Estimated by a model fitted to DFT

1. zinc-blende GaAs, substitutional La on the Ga sublattice paired with interstitial Cr: ML-HSE06 stabilization energy of the pair in La_Ga(0) + Cr_i(+2) → La_Ga–Cr_i(+2) 0.26 eV
2. monoclinic ZrO2, Cl on O's site next to interstitial Na: ML-predicted HSE06 binding energy of the complex formed via Cl_O(+3) + Na_i(+1) → Cl_O–Na_i(+4) -0.27 eV